According to ML-HSE, C$_{12}$H$_{22}$SnO$_6$ (space group P-1) has a predicted energy gap of 5.26 eV.
According to ML-r2SCAN+rVV10, amorphous Ge78Ba22 oxynitride with 16% N (remark: a learned potential made the glass) has an elastic modulus (E) of 61 GPa.
At the ML-r2SCAN+rVV10 level, monolayer h-BN on an iridium ditelluride electrode shows an unrelaxed separation energy per unit area of 0.25 J/m2.
At the ML-RPBE level, the (011) surface of BaIr (space group Pnma) shows a C adsorption energy (RPBE) of 2.58 eV.
At the ML-r2SCAN+rVV10 with HSE06 band edges level, the interface between cadmium (0001) and SrO-terminated strontium titanate (001) shows an n-type barrier height of 1.04 eV.
At the ML-r²SCAN level, molybdenum nitride (Mo$_{19}$N$_{27}$) (space group P31m) shows an E$_{form}$ of -0.52 eV/atom.
At the ML-HSE level, W incorporated on the Ta sublattice (W$_{\mathrm{Ta}}$) in barium tantalum nitride (Ba$_2$TaN$_3$) (space group C2/c) (remark: further charges may be stable) shows an acceptor ionization energy (0/1-) of 3.00 eV.
At the ML-r²SCAN level, MoTeO$_6$ (space group R-3) (at 300 K) shows a lattice thermal conductivity κ$_l$ in the absence of isotopic disorder of 20.3 W m-1 K-1.